These calculated values have been blurred a little, so none is exact

Crystal, Space group, System, Theory, "Complex binding energy for n-type limit, E_F = E_c (isolated defects minus complex) [eV]"
monoclinic HfO2, P21/c, Lu on Hf's site next to Ti on Hf's site, approximate HSE06, -0.5